| compound | space group | case | functional | median speed (heat carriers) [km/s] |
|---|---|---|---|---|
| SrNd2Te4 | P32, trigonal | T = 300 K | ML-r2SCAN+rVV10 | 1.61 |